These calculated values have been blurred a little, so none is exact.

In the approximate hybrid DFT (HSE06) description of As- or P-site S at the In0.5Ga0.5As-on-InP(001) interface (1.43×10¹⁴/cm²), the partition energy (inside In0.5Ga0.5As less inside InP) is about 0.02 eV.
When the Mg0.6875Zn0.3125Se/Cd0.5625Zn0.4375Se interface, strained to InP (001) is treated with approximate HSE06 + spin-orbit coupling, the electron barrier from the first layer into the second is -0.6 eV.
Q: What is the approximate r2SCAN+rVV10 with HSE06 band edges valence offset (film less substrate) for P63/mmc YCuO2(11-20) on P-3m1 HfS2(0001)? A: about 0.9 eV.
The approximate hybrid DFT (HSE06) value of the transition level above valence band (-1/-2) for the complex formed by a Ge atom occupying an Al lattice site and a Ti atom occupying an Al lattice site in wurtzite AlN is 5.76 eV.
Approximate DFT (r2SCAN) puts the lowest energy found relative to the nearest pair (charge +2, 3.23 Å apart) for the complex formed by a Cl atom occupying an O lattice site and a Ga atom occupying a Zn lattice site in wurtzite OZn (P63mc, no. 186) at -0.6 eV.
The table lists the approximate DFT (r2SCAN) migration barrier (in all three dimensions) for the P–vacancy pair moving on the As sublattice in zinc-blende AlAs (F-43m, no. 216, -1 charge state) as about 2.80 eV.
As for As substituting for Si in the film (site 1, 2 Ti and 4 Si neighbors) of the amorphous Ti0.50Si0.50/Si contact (wide sample 4), the shift of the electron barrier with approximate HSE06 + spin-orbit coupling comes out at about 0.05 eV.
Here the electron barrier from the lower sheet into the upper for 1L-BiOCl/1L-GaSe is given by approximate r2SCAN+rVV10 with HSE06 band edges as about -1.36 eV.
The table lists the approximate hybrid DFT (HSE06) metastable transition level above valence band (-1/-2) for Ti vacancy in tetragonal SrTiO3 (I4/mcm) (remark: sensitive to the host's soft mode; the perfect host can distort, which the reference lacks; v_Ti can rearrange into a lower defect) as about 1.1 eV.
[approximate HSE06 + spin-orbit coupling] The electron barrier from the first layer into the second for the Sn0.0625Si0.9375/Ge0.125Si0.875 interface, strained to Si (110) is about 0.1 eV.
For In dissolved in Mo at 750 K, the approximate DFT (r2SCAN) free energy of segregation to grain boundaries is about -0.79 eV.
Our approximate r2SCAN+rVV10 with HSE06 band edges estimate of the conduction offset (film less substrate) for the monoclinic SrBi2O4 (100)/rhombohedral RbTmO2 (10-14) interface (remark: 4f levels left out) is about -1.59 eV.
For monolayer MoTe2 on a Sc (10-10) electrode, the unrelaxed work of separation expected from approximate r2SCAN+rVV10 is about 2.1 J/m².
In the approximate DFT (r2SCAN) description of the complex formed by a C atom occupying an O lattice site and a Li interstitial in monoclinic HfO2 (P21/c, no. 14), the transition level above valence band (0/-1) is 1.78 eV.
In this work, the hole barrier for Nb3Ge on diamond(001) (remark: this method failed its lab check) at the approximate r2SCAN with HSE06 band edges level is 1.56 eV.
